Machine-learning estimates, not calculations

At the estimated HSE level, F migration by the vacancy mechanism in SrTiO3 (I4/mcm) (tetragonal, on O's site, paired with a vacancy of O, charge +1) shows a migration barrier of 1.79 eV.

According to ML-estimated r²SCAN, vacancy-assisted diffusion of substitutional Cu on Si sites in 4H-silicon carbide (+1 charge state) has a migration barrier of 3.97 eV.

According to ML-predicted r²SCAN, interstitial Fe (Fe(i)) diffusion in tetragonal tin monoxide (+1 charge state) has a migration barrier of 0.53 eV.

At the surrogate r²SCAN level, Al migration by the interstitial mechanism in Si (Fd-3m) (diamond-cubic, charge +3) shows a migration barrier of 0.96 eV.

At the surrogate HSE level, interstitial Cu (Cu(i)) diffusion in zinc-blende gallium arsenide (neutral) shows a migration barrier of 0.33 eV.

According to ML-predicted HSE, interstitial Co (Co(i)) diffusion in α-quartz germanium dioxide (+1 charge state) has a migration barrier of 0.26 eV.

According to surrogate HSE, Ga migration by the interstitial mechanism in C (Fd-3m) (diamond-cubic, charge -1) has a migration barrier of 3.61 eV.

At the ML-predicted r²SCAN level, Ge migration by the vacancy mechanism in ZnO (P63mc) (wurtzite, on Zn's site, paired with a vacancy of Zn, charge -2) shows a migration barrier of 1.3 eV.

At the ML-estimated r²SCAN level, Mo migration by the interstitial mechanism in BeO (P63mc) (wurtzite, charge +2) shows a migration barrier of 1.96 eV.

According to ML-estimated r²SCAN, vacancy-assisted diffusion of substitutional Cl on Ta sites in rock-salt tantalum carbide has a migration barrier of 4.56 eV.

According to ML-estimated r²SCAN, vacancy-assisted diffusion of substitutional As on O sites in polar orthorhombic hafnium oxide (+1 charge state) has a migration barrier of 2.2 eV.

According to estimated HSE, vacancy-assisted diffusion of substitutional C on O sites in garnet YAG (-2 charge state) has a migration barrier of 3.49 eV.

According to estimated r²SCAN, interstitial Br (Br(i)) diffusion in corundum alumina (+3 charge state) has a migration barrier of 2.71 eV.

According to ML-r²SCAN, F migration by the vacancy mechanism in ZnSe (F-43m) (zinc-blende, on Se's site, paired with a vacancy of Se, charge +3) has a migration barrier of 1.5 eV.

At the ML-r²SCAN level, interstitial Co (Co(i)) diffusion in hexagonal boron nitride (+1 charge state) shows a migration barrier of 0.2 eV.

According to surrogate HSE, interstitial Fe (Fe(i)) diffusion in zinc-blende ZnTe (neutral) has a migration barrier of 0.51 eV.

At the ML-r²SCAN level, vacancy-assisted diffusion of substitutional Nb on Mg sites in rock-salt magnesium oxide (+1 charge state) shows a migration barrier of 3.53 eV.

According to ML-estimated HSE, As migration by the interstitial mechanism in InGaZnO4 (P2/m) (ordered crystalline, charge +1) has a migration barrier of 0.83 eV.

At the surrogate HSE level, interstitial As (As(i)) diffusion in rhombohedral lanthanum aluminate (+3 charge state) shows a migration barrier of 1.98 eV.

According to ML-predicted r²SCAN, vacancy-assisted diffusion of substitutional Nb on Ge sites in diamond-cubic germanium (neutral) has a migration barrier of 1.36 eV.

At the ML-estimated r²SCAN level, interstitial P (P(i)) diffusion in hexagonal lanthanum oxide (+1 charge state) shows a migration barrier of 1.33 eV.

At the surrogate HSE level, interstitial Pt (Pt(i)) diffusion in wurtzite aluminum nitride (+1 charge state) shows a migration barrier of 1.27 eV.

At the ML-predicted r²SCAN level, interstitial As (As(i)) diffusion in bixbyite yttrium oxide (+1 charge state) shows a migration barrier of 1.15 eV.

At the estimated r²SCAN level, interstitial Zr (Zr(i)) diffusion in rhombohedral yttrium oxyfluoride (+1 charge state) shows a migration barrier of 2.09 eV.